Properties predicted by machine learning for real and hypothetical materials.

According to ML-r²SCAN, ordered Ga0.5Al0.5Sb (space group R3m, No. 160) has a mean linear thermal expansion at 300 K of 5.5 ppm/K.
At the ML-r²SCAN level, F6LaSc (space group Pmmn, No. 59) shows a mean linear thermal expansion at 300 K of 12.6 ppm/K.
According to ML-r²SCAN, La2O2Se (space group P-3m1, No. 164) has a mean linear thermal expansion at 300 K of 9.6 ppm/K.
At the ML-r²SCAN level, SrRh2 (space group Fd-3m) shows a mean linear thermal expansion at 300 K of 12.7 ppm/K.